Estimates from a network trained on simulations for real and hypothetical materials (not first-principles results)

With ML-r2SCAN, we obtain for Ag2CdSiS4 in Pmn21 an electronic contribution to the dielectric constant of 5.78.

With ML-r2SCAN, we obtain for tetragonal Sr5BiP2F in I4/mcm, tetragonal a hole eff. mass of 0.47 m₀.